Estimated by a model fitted to DFT

We ran ML-r2SCAN+rVV10 on cubic YH2(110) covered by tetragonal NbRu(101) and found that its W_sep is 2.32 J/m^2.
We ran ML-r2SCAN+rVV10 on rhombohedral KNdS2(10-11) covered by cubic PbS(111) and found that its W_sep is 0.53 J/m^2.
When cubic Rb2Se(111) covered by tetragonal LuPO4(110) is calculated with ML-r2SCAN+rVV10, the W_sep is 0.4 J/m^2.
We ran ML-r2SCAN+rVV10 on orthorhombic V6Si5(011) covered by tetragonal W2B(101) and found that its W_sep is 4.79 J/m^2.
We ran ML-r2SCAN+rVV10 on γ-Ni(100) covered by cubic ScPt3(100) and found that its W_sep is 4.21 J/m^2.
When P63/m Ti3Se4(10-10) on I41/amd CaCrO4(101) is calculated with ML-r2SCAN+rVV10 (remark: this method failed a lab check: work of separation), the W_sep is 1.92 J/m^2.
We ran ML-r2SCAN+rVV10 on Ba(110)/Ga2O3(11−20) (corundum structure) (remark: this method failed a lab check: a work of adhesion's change between two substrates) and found that its W_sep is 2.05 J/m^2.
We ran ML-r2SCAN+rVV10 on Pm-3m ScAl3(110) on P63/mmc YSF(10-10) (remark: this method failed a lab check: work of separation) and found that its W_sep is 1.2 J/m^2.